# Surrogate-model predictions for real and hypothetical materials (not calculations)

compound  theory  remark  CBM of In₀.₁₈₇₅Al₀.₃₇₅Ga₀.₄₃₇₅N relative to Al₀.₅₆₂₅Ga₀.₄₃₇₅N [eV]
Al₀.₅₆₂₅Ga₀.₄₃₇₅N/In₀.₁₈₇₅Al₀.₃₇₅Ga₀.₄₃₇₅N interface, pseudomorphic on GaN(0001)  ML-HSE06 + SOC  this method failed a lab check  -0.78